Approximate values from a learned model for materials that may not exist (not calculations)

Calculations on the crystalline TaC–a-Al₂O₃ interface, with 7 O/nm² at the interface with ML-r2SCAN meta-GGA (remark: a learned potential made the glass; this method failed a lab check) yield a gate electrode EWF of 4.41 eV.
Calculations on the Ti₃V–a-HfO₂ interface with ML-r2SCAN meta-GGA (remark: a learned potential made the glass; this method failed a lab check) yield a gate electrode EWF of 3.60 eV.
Calculations on the crystalline MoWC₂–a-Al₂O₃ interface with ML-r2SCAN meta-GGA (remark: a learned potential made the glass; this method failed a lab check) yield a gate electrode EWF of 4.19 eV.
Calculations on the crystalline W₃AlN₄–a-Al₂O₃ interface, with 7 O/nm² at the interface with ML-r2SCAN meta-GGA (remark: a learned potential made the glass; this method failed a lab check) yield a gate electrode EWF of 5.20 eV.
With ML-r2SCAN meta-GGA, we obtain for the MoZn–a-HfSiO₄ interface (remark: a learned potential made the glass; this method failed a lab check) a gate electrode EWF of 4.11 eV.
With ML-r2SCAN meta-GGA, we obtain for the largely disordered Zn₃Ti–a-SiO₂ interface (remark: a learned potential made the glass; this method failed a lab check) a gate electrode EWF of 3.89 eV.
With ML-r2SCAN meta-GGA, we obtain for the La₃Pt–a-HfO₂ interface (remark: a learned potential made the glass; this method failed a lab check) a gate electrode EWF of 3.28 eV.
With ML-r2SCAN meta-GGA, we obtain for the ScTc–a-HfO₂ interface (remark: a learned potential made the glass; this method failed a lab check) a gate electrode EWF of 3.42 eV.
Calculations on crystalline Cu3Ta on amorphous ZrO2 with ML-r2SCAN meta-GGA (remark: a learned potential made the glass; this method failed a lab check) yield a gate electrode EWF of 3.85 eV.
Calculations on AgTi on amorphous HfSiO4 with ML-r2SCAN meta-GGA (remark: a learned potential made the glass; this method failed a lab check) yield a gate electrode EWF of 3.96 eV.
With ML-r2SCAN meta-GGA, we obtain for the crystalline MoVIr₂–a-Al₂O₃ interface, with 4.5 O/nm² at the interface (remark: a learned potential made the glass; this method failed a lab check) a gate electrode EWF of 5.06 eV.
Calculations on In3Pt on amorphous Al2O3 with ML-r2SCAN meta-GGA (remark: a learned potential made the glass; this method failed a lab check) yield a gate electrode EWF of 3.98 eV.